These calculated values have been blurred a little, so none is exact

Calculations on the (Hᵢ + Hᵢ) complex in A-La₂O₃ with approximate HSE yield an E(0/2-) - E_VBM of 3.01 eV.